Neural-network predictions for real and hypothetical materials:

Formula	Theory	Remark	Vth shift [V]
amorphous SiO2/HfO2 with an oxide layer of 75% Nb and 25% Pa	ML-r2SCAN meta-GGA	a learned potential made the glass; this method failed a lab check; the HfO2 is largely crystalline	-0.22
a-SiO2/a-HfO2 (oxide layer: 75% Sm + 25% V)	ML-r2SCAN meta-GGA	a learned potential made the glass; this method failed a lab check; the HfO2 is largely crystalline	-0.38
amorphous SiO2/HfO2 with an oxide layer of 75% Ba and 25% Ra	ML-r2SCAN meta-GGA	a learned potential made the glass; this method failed a lab check; the HfO2 is largely crystalline	-1.32
a-SiO2/a-HfO2 (oxide layer: 50% P + 50% Zr)	ML-r2SCAN meta-GGA	a learned potential made the glass; this method failed a lab check; the HfO2 is largely crystalline	-0.29
a-SiO2/a-HfO2 (oxide layer: 50% Cs + 50% Nd)	ML-r2SCAN meta-GGA	a learned potential made the glass; this method failed a lab check; the HfO2 is largely crystalline	-1.27
amorphous SiO2/HfO2 with an oxide layer of 75% Ge and 25% Pa	ML-r2SCAN meta-GGA	a learned potential made the glass; this method failed a lab check; the HfO2 is largely crystalline	-0.13
a-SiO2/a-HfO2 (oxide layer: 75% V + 25% Ga)	ML-r2SCAN meta-GGA	a learned potential made the glass; this method failed a lab check; the HfO2 is largely crystalline	-0.11
amorphous SiO2/HfO2 with an oxide layer of 75% Ca and 25% Ho	ML-r2SCAN meta-GGA	a learned potential made the glass; this method failed a lab check; the HfO2 is largely crystalline	-0.76